Estimated by a model fitted to DFT

crystal & space group & case & functional & result \\
\hline
HfSiO4 & I41/amd & nearest-neighbor pair of a vacancy on the oxygen site and substitutional tellurium on the oxygen sublattice & ML-HSE06 & binding energy of the pair in charge state 0 1.22 eV \\
bixbyite Y2O3 & - & Cl substituting for O next to interstitial C & ML-HSE06 & stabilization energy of the pair in Cl_O(+1) + C_i(0) → Cl_O–C_i(+1) 0.29 eV \\
w-AlN & - & Ag_Al-Zr_Al pair & surrogate HSE06 & complex binding energy for total charge +1 0.3 eV \\
beta-Si3N4 & P63/m & complex of Cd replacing a Si atom and an O atom occupying a N site & surrogate HSE06 & complex binding energy with E_F at the conduction band's bottom -1.52 eV \\